* Cs2Ag2SnTe4 in No. 21: ML-G0W0 with spin-orbit coupling predicted band gap 1.35 eV
* MgSeO3 in No. 62, N_{O} defect: ML-DFT-HSE06 (remark: further charges may be stable) transition level above valence band (0/-1) 2.11 eV
* In3TaS4 in I-43m: ML-DFT-r2SCAN hole mass 1.26 m_e
* Hf4C2Se in No. 2, Hf vacancy diffusion, path: the easiest: ML-r2SCAN on a learned potential's paths migration barrier 3.21 eV
* β-Ga2O3/β-Al0.75In0.5Ga0.75O3 on β-Al0.25In0.25Ga1.5O3(−201): an ML model of a dielectric-dependent hybrid+SOC (remark: this method failed a lab check) electron barrier from the first layer into the second 0.31 eV
* Ag2GaBTe4 in No. 82: ML-DFT-HSE06 predicted band gap 1.59 eV
* Ba2Th3S2Cl14 in No. 148: ML-r2SCAN and r2SCAN+rVV10 electronic permittivity 3.43
* crystalline CdNb on amorphous HfO2 with 7 O/nm² between them: ML-DFT-r2SCAN (remark: a learned potential made the glass; this method failed a lab check) effective work function 4.19 eV
* solid solution of tellurium in aluminum at a temperature of 500 K: ML-DFT-r2SCAN free energy of segregation to grain boundaries -1.09 eV
* Ta2TiCr3InGa2(11-22) in No. 162: ML-DFT-r2SCAN surface energy 1.95 J/m2
* Dy2InTe in No. 4, neutral V_{Dy} defect, Dy-rich: ML-DFT-r2SCAN formation energy 2.06 eV
* LaCuO2(01-12) in No. 166: ML-DFT-r2SCAN ionization potential 4.22 eV
* two-layer Hf2PtS6 slab: ML-r2SCAN+rVV10 (remark: this method failed a lab check) work of separation 0.292 J/m²
* amorphous Si32C52H16 at 2.085 g/cm³: ML-r2SCAN+rVV10 (remark: a learned potential made the glass) formation energy 0.31 eV/atom
* Zr in No. 194, dilute Ga solute: ML-DFT-r2SCAN heat of solution from its element -0.88 eV
* Ta3Ni8Al3Sn2 in No. 51: ML-r2SCAN+rVV10 formation energy -0.38 eV/atom
* Sr3Y9Rh2Au3(010) in No. 65: ML-DFT-r2SCAN surface energy 0.54 J/m2
* Y4CoTa in No. 15: ML-DFT-r2SCAN predicted band gap 0.00 eV
* Ba2CaWO6 in No. 225: ML-DFT-HSE06 formation energy -2.86 eV/atom
* Sc4CO(001) in No. 74: ML-DFT-r2SCAN surface energy 1.31 J/m2
* Ba2ZnWO6 in Fm-3m, (111) surface, from the bulk band edges: ML-DFT-HSE06 ionization potential 5.45 eV
* SiTe2(0001) (P-3m1)/ZrO2(001) (P4_2/nmc) interface: ML-r2SCAN+rVV10 with HSE06 band edges (remark: this method failed a lab check) electron barrier 2.03 eV
* Na(110) on CaO(001) (rock salt structure): ML-r2SCAN+rVV10 (remark: this method failed a lab check) work of separation 0.33 J/m²
* SiGe (Ge content 12.5%)/SiGe (Ge content 9.375%) heterojunction grown on Si(001): ML-HSE06+SOC (remark: this method failed a lab check) hole barrier from the first layer into the second 0.03 eV
* Co2FeNbO6 in No. 146: ML-r2SCAN+U bulk modulus 188 GPa
* HfMo3O6 in No. 193: ML-DFT-r2SCAN bulk modulus 194 GPa
* β-Al0.5In0.5GaO3/β-Al1.5In0.25Ga0.25O3 heterojunction grown on β-AlGaO3(010): an ML model of a dielectric-dependent hybrid+SOC (remark: this method failed a lab check) electron barrier from the first layer into the second 1.19 eV
* 1L WSSe (S side down) contacted by RhTe2: ML-r2SCAN+rVV10 unrelaxed work of separation 0.31 J/m²
* silicon lanthanum oxynitride glass (La/(Si+La) = 0.44, N/(N+O) = 0.4): an ML model of a learned potential density 4.67 g/cm³
* Im-3m Nb(100) on Fm-3m LaTe(100): ML-r2SCAN+rVV10 (remark: this method failed a lab check) work of separation 1.84 J/m²
* In0.25Sb0.33Se0.42 glass: ML-r2SCAN+rVV10 (remark: a learned potential made the glass) density 5.75 g/cm³
* Mn2Au8In in No. 12: ML-DFT-r2SCAN predicted band gap 0.00 eV